Within ML-DFT (r2SCAN), SiSrON glass (25.6 at.% Si, 15.7 at.% Sr, 42.3 at.% O and 16.4 at.% N) (remark: a learned potential made the glass) is found to have an estimated E_g including tail states of 3.30 eV.
GeON glass (36.7 at.% Ge, 43 at.% O and 20.3 at.% N) was studied in ML-hybrid DFT (HSE06) (remark: a learned potential made the glass), where its estimated E_g including tail states equals 3.36 eV.
SiScON glass (29.9 at.% Si, 6.1 at.% Sc, 53.7 at.% O and 10.2 at.% N) was studied in ML-hybrid DFT (HSE06) (remark: a learned potential made the glass), where its estimated E_g including tail states equals 4.68 eV.
silicon aluminum yttrium oxide glass (Al/(Si+Al+Y) = 0.46, Y/(Si+Al+Y) = 0.04) was studied in ML-DFT (r2SCAN) (remark: a learned potential made the glass), where its estimated E_g including tail states equals 4.57 eV.
Si-S-Ga-Sb glass (39 at.% S, 10 at.% Ga and 4 at.% Sb, balance Si) was studied in ML-hybrid DFT (HSE06) (remark: a learned potential made the glass), where its estimated band gap excluding tail states equals 2.18 eV.
Within ML-hybrid DFT (HSE06), SiYAlON glass (18.9 at.% Si, 10.8 at.% Y, 8.9 at.% Al, 49.1 at.% O and 12.3 at.% N) (remark: a learned potential made the glass) is found to have an estimated E_g including tail states of 4.66 eV.
amorphous Mg41Y37Ge22 oxide was studied in ML-DFT (r2SCAN) (remark: a learned potential made the glass), where its estimated E_g including tail states equals 3.83 eV.
Within ML-hybrid DFT (HSE06), Te-Se-Si glass (42 at.% Se and 7 at.% Si, balance Te) (remark: a learned potential made the glass) is found to have an estimated band gap excluding tail states of 1.53 eV.
S-Ge-As-Sb glass (26 at.% Ge, 24 at.% As and 5 at.% Sb, balance S) was studied in ML-r2SCAN+D3 (remark: a learned potential made the glass), where its estimated band gap excluding tail states equals 1.68 eV.
Within ML-hybrid DFT (HSE06), amorphous Si56La40Ti4 oxynitride with 17% N (remark: a learned potential made the glass) is found to have an estimated E_g including tail states of 4.25 eV.
amorphous Sb45As12Se43 was studied in ML-r2SCAN+D3 (remark: a learned potential made the glass), where its estimated band gap excluding tail states equals 1.21 eV.
Within ML-DFT (r2SCAN), SiTaON glass (28.3 at.% Si, 5.4 at.% Ta, 59 at.% O and 7.3 at.% N) (remark: a learned potential made the glass) is found to have an estimated E_g including tail states of 2.93 eV.
Within ML-hybrid DFT (HSE06), SiLaON glass (35.7 at.% Si, 1.9 at.% La, 38.7 at.% O and 23.7 at.% N) (remark: a learned potential made the glass) is found to have an estimated E_g including tail states of 4.42 eV.
Within ML-r2SCAN+D3, Te-Sb-As-S glass (26 at.% Sb, 12 at.% As and 6 at.% S, balance Te) (remark: a learned potential made the glass) is found to have an estimated band gap excluding tail states of 0.98 eV.
Within ML-hybrid DFT (HSE06), amorphous Sb79Sr21 oxynitride with 33% N (remark: a learned potential made the glass) is found to have an estimated E_g including tail states of 2.74 eV.
Within ML-hybrid DFT (HSE06), Se-Sb glass (35 at.% Sb, balance Se) (remark: a learned potential made the glass) is found to have an estimated band gap excluding tail states of 1.54 eV.